These calculated values have been blurred a little, so none is exact

- monoclinic HfO2, S in place of one O atom next to a missing O atom: approximate HSE06 (remark: a level of S_O–v_O may be missing) +1/0 thermodynamic level (from VBM) 4.45 eV
- SiC in F-43m, Zr in interstitial configuration carrying total charge +2, 3C: approximate r2SCAN (remark: If the spin changes on the way, to 2 unpaired electrons, the barrier in r2SCAN could be as low as 1.84 eV) long-range migration barrier (in all three dimensions) 1.96 eV
- HfZrO4 in Pc, Ga on the Hf sublattice immediately neighbouring Sr at a site normally held by Hf, an ordered alloy: approximate HSE06 (remark: the host may rearrange around Ga_Hf–Sr_Hf(-1)) fixed-charge binding energy for Ga_Hf(-1) + Sr_Hf(0) → Ga_Hf–Sr_Hf(-1) 1.27 eV